Estimates, from a fitted model

For each compound: ML-estimated bandgap [electron volts]; ML-estimated Young modulus [gigapascals]
barium chromium sulfide (BaCrS4) | 1.4 35
YbTa3Nb7PO29 | 3.5 160
aluminum indium copper selenide (Al0.59In0.41CuSe2) | 1.8 68
WS0.8Se1.2 | 1.8 90
TiP4IrO10 | 2.7 80
BaGd1.94Bi0.06Te4 | 1.3 51
cesium neodymium cadmium selenide (CsNdCdSe3) | 2.5 36
FeV(TeO4)2 | 2.1 90
SiCdSb2 | 1.0 64
lanthanum bismuth sulfide (La1.35Bi0.65S3) | 1.4 80
InP0.88Sb0.12 | 1.1 80
Cs3PS4 [Pnma] | 3.7 16
CdAs2S6 [P321] | 2.3 34
silver cadmium arsenide (AgCdAs) | 0.16 65
bismuth gallium selenide (BiGaSe3) | 1.3 41
Ho4Cl2O4.95B0.05 | 5.8 120
sodium holmium antimonide (Na3HoSb2) | 0.80 53
Eu0.08SbFe0.92Se3 | 0.53 38
strontium calcium zinc antimonide (SrCaZnSb2) | 0.62 58
MgC0.3Zr0.7N2 | 3.1 130
NaNd3GeTe7 | 1.1 51
Sr2SiSe4 | 2.9 45
sodium potassium selenide (Na1.84K0.16Se) | 2.4 36
YbV2Bi0.96Fe0.04O8 | 2.7 110